Estimated by a model fitted to DFT

[ML-predicted r2SCAN+rVV10] Im-3m W(110) on Pa-3 MgSe2(110) (remark: this method failed a lab check: work of separation): ideal work of separation (W_sep) = 2.75 J/m²
[ML-predicted r2SCAN+rVV10] Fm-3m NbN(100) on Cmcm BaZnOS(010) (remark: this method failed a lab check: work of separation): ideal work of separation (W_sep) = 0.69 J/m²
[ML-predicted r2SCAN+rVV10] NiAl(110) on MoB2(01−12) (rhombohedral MoB2 structure) (remark: this method has passed no lab check, and failed one on pairs that react): separation work = 3.01 J/m²
[ML-predicted r2SCAN+rVV10] Mo5Si3(110) [I4/mcm] on top of RbTmO2(10-14) [R-3m] (remark: this method failed a lab check: work of separation): ideal work of separation (W_sep) = 1.46 J/m²
[ML-predicted r2SCAN+rVV10] PbTi3O7(001) [P2_1/m] on top of NaYS2(0001) [R-3m]: ideal work of separation (W_sep) = 0.9 J/m²
[ML-predicted r2SCAN+rVV10] BAs(100) [F-43m] on top of Ba3MgNb2O9(11-20) [P-3m1]: ideal work of separation (W_sep) = 1.71 J/m²
[ML-predicted r2SCAN+rVV10] YSi2(10-10) [P6/mmm] on top of DyH2(110) [Fm-3m]: ideal work of separation (W_sep) = 1.38 J/m²
[ML-predicted r2SCAN+rVV10] Ti2AlC(0001) [P6_3/mmc] on top of LaAlO3(11-20) [R-3c] (remark: this method failed a lab check: work of separation): ideal work of separation (W_sep) = 2.46 J/m²
[ML-predicted r2SCAN+rVV10] PrHg(110) [Pm-3m] on top of Ru(10-11) [P6_3/mmc]: ideal work of separation (W_sep) = 3.48 J/m²
[ML-predicted r2SCAN+rVV10] Ce(001) on ReB2(11−20) (rhenium diboride structure) (remark: this method has passed no lab check, and failed one on pairs that react): separation work = 3.97 J/m²
[ML-predicted r2SCAN+rVV10] P63/mmc V2GaC(0001) on I4/mmm RbAgO(110) (remark: this method failed a lab check: work of separation): ideal work of separation (W_sep) = 3.12 J/m²
[ML-predicted r2SCAN+rVV10] Pm-3m VTc(110) on P6/mmm TaB2(10-11): ideal work of separation (W_sep) = 4.86 J/m²
[ML-predicted r2SCAN+rVV10] I4/mmm NbGa3(001) on P4/mmm TiAl(110): ideal work of separation (W_sep) = 3.05 J/m²
[ML-predicted r2SCAN+rVV10] PrScO3(100) [Pnma] on top of Sr2Nb2O7(010) [Cmc2_1]: ideal work of separation (W_sep) = 1.33 J/m²
[ML-predicted r2SCAN+rVV10] Hf2N2S(0001) [P-3m1] on top of 4H SiC(0001)A: ideal work of separation (W_sep) = 4.07 J/m²
[ML-predicted r2SCAN+rVV10] KZnF3(100) [Pm-3m] on top of NaI(100) [Fm-3m]: ideal work of separation (W_sep) = 0.45 J/m²
[ML-predicted r2SCAN+rVV10] NiSi2(110) [Fm-3m] on top of V2B3(010) [Cmcm]: ideal work of separation (W_sep) = 3.94 J/m²
[ML-predicted r2SCAN+rVV10] CsCuO(100) [Cmcm] on top of Ca3BiN(100) [Pm-3m]: ideal work of separation (W_sep) = 0.94 J/m²
[ML-predicted r2SCAN+rVV10] B13C2(0001) [R-3m] on top of Au(111) [Fm-3m]: ideal work of separation (W_sep) = 2.67 J/m²
[ML-predicted r2SCAN+rVV10] Cu2SnTe3(010) [Imm2] on top of SrZrO3(010) [Pnma] (remark: this method failed a lab check: work of separation): ideal work of separation (W_sep) = 0.47 J/m²
[ML-predicted r2SCAN+rVV10] Mo5Si3(100) [I4/mcm] on top of Ba3In2O6(001) [I4/mmm] (remark: this method failed a lab check: work of separation): ideal work of separation (W_sep) = 2.39 J/m²
[ML-predicted r2SCAN+rVV10] B13C2(0001) [R-3m] on top of ScPd3(111) [Pm-3m]: ideal work of separation (W_sep) = 4.17 J/m²
[ML-predicted r2SCAN+rVV10] I4/mcm Hf2Si(001) on Fm-3m RbCl(100) (remark: this method failed a lab check: work of separation): ideal work of separation (W_sep) = 0.49 J/m²
[ML-predicted r2SCAN+rVV10] Fm-3m Cu(110) on R-3m RbErO2(0001) (remark: this method failed a lab check: work of separation): ideal work of separation (W_sep) = 0.38 J/m²
[ML-predicted r2SCAN+rVV10] Co2Al9(101) [P2_1/c] on top of PbS(110) [Fm-3m] (remark: this method failed a lab check: work of separation): ideal work of separation (W_sep) = 1.29 J/m²
[ML-predicted r2SCAN+rVV10] CuAl2-structured Mo2B(101) covered by TiAl(101) (remark: this method has passed no lab check, and failed one on pairs that react): separation work = 4.1 J/m²
[ML-predicted r2SCAN+rVV10] SrAg5(0001) [P6/mmm] on top of MgB9N(0001) [R-3m] (remark: this method failed a lab check: work of separation): ideal work of separation (W_sep) = 1.93 J/m²
[ML-predicted r2SCAN+rVV10] P4/mmm Ba2Nb5O9(001) on P-3m1 Ba5Ta4O15(0001) (remark: this method failed a lab check: work of separation): ideal work of separation (W_sep) = 1.03 J/m²
[ML-predicted r2SCAN+rVV10] LaNbO4(110) [C2/c] on top of MoO3(100) [Pnma]: ideal work of separation (W_sep) = 0.36 J/m²
[ML-predicted r2SCAN+rVV10] Nb3B2(111) [P4/mbm] on top of Ti5Al2C3(0001) [R-3m]: ideal work of separation (W_sep) = 4.69 J/m²
[ML-predicted r2SCAN+rVV10] Nb5N6(10-10) [P6_3/mcm] on top of YMg(100) [Pm-3m]: ideal work of separation (W_sep) = 4.36 J/m²
[ML-predicted r2SCAN+rVV10] VP(10-10) [P6_3/mmc] on top of AuSn(0001) [P6_3/mmc]: ideal work of separation (W_sep) = 1.87 J/m²